cobalt silver molybdenum oxide (Co7Ag7MoO17) in P312, no. 149
functional: ML-r²SCAN+U
electron-polaron mass m_pol: 1.3 m_0